Surrogate-model predictions

Calculations on cubic NaBr(110) with a tetragonal PbTiO3(100) overlayer with ML-r2SCAN+rVV10 yield an interfacial work of separation of 0.77 J/m2.
With ML-r2SCAN+rVV10, we obtain for cubic Li3Sb(100) with an orthorhombic RuB2(001) overlayer (remark: this method failed a lab check: work of separation) an interfacial work of separation of 2.36 J/m2.
With ML-r2SCAN+rVV10, we obtain for tetragonal V8N(110) with a cubic Sc3InN(110) overlayer an interfacial work of separation of 3.43 J/m2.
With ML-r2SCAN+rVV10, we obtain for fcc Pd(110) with an orthorhombic PtSi(101) overlayer an interfacial work of separation of 3.95 J/m2.
Calculations on cubic CoAl2O4(100) with a cubic TiN(100) overlayer with ML-r2SCAN+rVV10 (remark: this method failed a lab check: work of separation) yield an interfacial work of separation of 2.39 J/m2.
With ML-r2SCAN+rVV10, we obtain for Ruddlesden-Popper Ca3Ti2O7(110) with a rhombohedral Ga2O3(01-12) overlayer an interfacial work of separation of 1.91 J/m2.
With ML-r2SCAN+rVV10, we obtain for orthorhombic BiVO4(010) with a rhombohedral ZnPtF6(01-12) overlayer an interfacial work of separation of 0.77 J/m2.
Calculations on cubic CaO(100) with a zinc-blende ZnTe(100) overlayer with ML-r2SCAN+rVV10 yield an interfacial work of separation of 0.56 J/m2.
Calculations on Pbam Ru5Si3(100) on Imm2 SrSi6N8(010) with ML-r2SCAN+rVV10 (remark: this method failed a lab check: work of separation) yield an interfacial work of separation of 2.7 J/m2.
Calculations on tetragonal AgLaOS(102) with a cubic AgBr(100) overlayer with ML-r2SCAN+rVV10 yield an interfacial work of separation of 0.91 J/m2.
Calculations on cubic CaSe(100) with a cubic ScAl3(111) overlayer with ML-r2SCAN+rVV10 (remark: this method failed a lab check: work of separation) yield an interfacial work of separation of 0.63 J/m2.
Calculations on Fd-3m LaPt2(110) on P63/mmc Os(0001) with ML-r2SCAN+rVV10 yield an interfacial work of separation of 3.76 J/m2.
Calculations on tetragonal Zr2Si(101) with a cubic AuZn(110) overlayer with ML-r2SCAN+rVV10 yield an interfacial work of separation of 3.13 J/m2.
Calculations on P63/m Ti3Se4(10-10) on P6/mmm VB2(10-12) with ML-r2SCAN+rVV10 yield an interfacial work of separation of 2.13 J/m2.
Calculations on cubic Ba3SnO(110) with a hexagonal ZrB2(10-11) overlayer with ML-r2SCAN+rVV10 yield an interfacial work of separation of 1.14 J/m2.
Calculations on loellingite FeAs2(101) with an orthorhombic FeAl3Si2(001) overlayer with ML-r2SCAN+rVV10 (remark: this method failed a lab check: work of separation) yield an interfacial work of separation of 2.78 J/m2.
Calculations on Na(110)/SrO-terminated SrTiO3(001) (cubic perovskite type) with ML-r2SCAN+rVV10 (remark: this method failed a lab check: a work of adhesion's change between two substrates) yield an interfacial work of separation of 0.41 J/m2.
Calculations on fcc Pd(111) with a L10 NbIr(100) overlayer with ML-r2SCAN+rVV10 yield an interfacial work of separation of 4.79 J/m2.
Calculations on Cu(111)/Sn-terminated CaSnO3(010) (orthorhombic perovskite type) with ML-r2SCAN+rVV10 (remark: this method failed a lab check: a work of adhesion's change between two substrates) yield an interfacial work of separation of 1.6 J/m2.
With ML-r2SCAN+rVV10, we obtain for tetragonal TiGa3(112) with an anti-ThCr2Si2-type Gd2BiO2(101) overlayer an interfacial work of separation of 1.36 J/m2.
Calculations on fcc Ag(111) with a trigonal Sc2C(0001) overlayer with ML-r2SCAN+rVV10 yield an interfacial work of separation of 2.65 J/m2.
With ML-r2SCAN+rVV10, we obtain for scheelite-type CaZnF4(001) with a monoclinic AlGa3N4(010) [wurtzite (11-20)] overlayer an interfacial work of separation of 2.14 J/m2.
Calculations on Fm-3m ThN(100) on P42/nmc HfO2(001) with ML-r2SCAN+rVV10 (remark: this method failed a lab check: work of separation) yield an interfacial work of separation of 2.37 J/m2.
Calculations on tetragonal Cu2HgSiTe4(110) with a hexagonal Ti(0001) overlayer with ML-r2SCAN+rVV10 (remark: this method failed a lab check: work of separation) yield an interfacial work of separation of 2.73 J/m2.
Calculations on cuprite Cu2O(110) with a tetragonal W2B(211) overlayer with ML-r2SCAN+rVV10 (remark: this method failed a lab check: work of separation) yield an interfacial work of separation of 2.99 J/m2.
Calculations on Ima2 Sr2In2O5(100) on Ima2 Ba2In2O5(100) with ML-r2SCAN+rVV10 yield an interfacial work of separation of 4.5 J/m2.
With ML-r2SCAN+rVV10, we obtain for pyrochlore Bi2Ir2O7(100) with a B2 YAg(110) overlayer an interfacial work of separation of 4.07 J/m2.
With ML-r2SCAN+rVV10, we obtain for tetragonal Ti5Te4(110) with a fcc Au(100) overlayer an interfacial work of separation of 1.38 J/m2.
With ML-r2SCAN+rVV10, we obtain for orthorhombic Cr3C2(101) with an orthorhombic Cu2SnTe3(010) overlayer an interfacial work of separation of 1.94 J/m2.
With ML-r2SCAN+rVV10, we obtain for orthorhombic Y3Ge5(010) with a β-Mo2N(001) overlayer an interfacial work of separation of 2.17 J/m2.
Calculations on cubic Ir(100) with a hexagonal Hf5Ge3(10-10) overlayer with ML-r2SCAN+rVV10 yield an interfacial work of separation of 6.06 J/m2.
With ML-r2SCAN+rVV10, we obtain for tetragonal BaTe2(112) with a rock-salt KH(110) overlayer an interfacial work of separation of 0.75 J/m2.